Values estimated by a neural network for known or invented materials (not simulated directly).

ML-r²SCAN+rVV10 gives YOCl [Pnma] (at 300 K) an isotope-pure lattice thermal conductivity (LTC) of 5.7 W m-1 K-1.
ML-r²SCAN gives the tetragonal V4Ni5Sb5 (101) surface [I-4] a workfunction of 4.50 eV.
ML-r²SCAN with HSE06 band edges gives a La-on-Mn antisite (La_Mn) in rhombohedral La2ZnMnO6 [R-3] (in the growth that favours it most) (remark: further charges may be stable) a formation energy with the Fermi level at midgap of 4.41 eV.
ML-r²SCAN gives the orthorhombic Rh2SiBi (111) surface [Pmc21] a workfunction of 4.35 eV.